ML-r2SCAN with HSE06 band edges gives interstitial O in Sr2(Si2O5)(SiO3) (P-1) (remark: further charges may be stable) a (0/−1) CTL above the VBM of 2.67 eV. ML-r2SCAN+rVV10 with HSE06 band edges predicts that an Ir$_3$Si(001) contact on RuAl$_2$(001) (remark: this method failed a lab check) has an electron Schottky barrier of 0.79 eV. ML-r2SCAN+rVV10 with HSE06 band edges predicts that CuInSe$_2$(110) covered by ZnPtF$_6$(01$\bar{1}$2) has a ΔE$_v$ (ZnPtF$_6$ relative to CuInSe$_2$) of -3.07 eV. ML-r2SCAN predicts that the a-HfO$_2$/Zr$_3$Ti interface (remark: a learned potential made the glass; this method failed a lab check) has an effective workfunction Φ$_{eff}$ of 3.54 eV.